Estimates for ideal, clean interfaces

ML-estimated r²SCAN+rVV10 gives ZnCN₂(110) grown on WS₂(0001) a W_sep of 0.29 J/m². ML-estimated r²SCAN+rVV10 predicts that the MoN(10−10)/Fe(110) interface (remark: this method has passed no lab check, and failed one on pairs that react) has a W_sep of 3.49 J/m². ML-estimated r²SCAN+rVV10 gives LiPb(11-20) grown on CuGaSe₂(101) (remark: this method failed a lab check: work of separation) a W_sep of 0.74 J/m². ML-estimated r²SCAN+rVV10 predicts that CaHBr(001) grown on Cu₂ZnSnSe₄(100) has a W_sep of 0.23 J/m². ML-estimated r²SCAN+rVV10 predicts that TaSi₂(10-10) grown on AlF₃(01-12) (remark: this method failed a lab check: work of separation) has a W_sep of 0.77 J/m². ML-estimated r²SCAN+rVV10 gives Ag(100) grown on AlInP₂(100) [zincblende (110)] (remark: this method failed a lab check: work of separation) a W_sep of 1.25 J/m². ML-estimated r²SCAN+rVV10 gives LaH₂(111) grown on cubic ZnS(111)A (remark: this method failed a lab check: work of separation) a W_sep of 1.18 J/m². ML-estimated r²SCAN+rVV10 predicts that CuInS₂(110) grown on AlAs(100) has a W_sep of 1.2 J/m². ML-estimated r²SCAN+rVV10 gives BaF₂(110) grown on LuTaO₄(11-1) a W_sep of 0.67 J/m². ML-estimated r²SCAN+rVV10 gives Nb₃S₄(10-10) grown on V₃B₂(110) a W_sep of 3.15 J/m². ML-estimated r²SCAN+rVV10 predicts that the Mo-terminated Mo₃Si(110)/Li(110) interface (remark: this method has passed no lab check, and failed one on pairs that react) has a W_sep of 2.39 J/m². ML-estimated r²SCAN+rVV10 gives RhSi(110) grown on PtAl(100) a W_sep of 2.71 J/m². ML-estimated r²SCAN+rVV10 predicts that WSi₂(001) grown on ZnF₂(100) (remark: this method failed a lab check: work of separation) has a W_sep of 1.73 J/m². ML-estimated r²SCAN+rVV10 gives Ni(100) grown on PtSe₂(0001) a W_sep of 2.06 J/m². ML-estimated r²SCAN+rVV10 predicts that V₃Ge(110) grown on KH(100) (remark: this method failed a lab check: work of separation) has a W_sep of 1.17 J/m². ML-estimated r²SCAN+rVV10 predicts that P4/mmm MnIr(112) on R-3m SrCN2(01-12) (remark: this method failed a lab check: work of separation) has a W_sep of 1.55 J/m².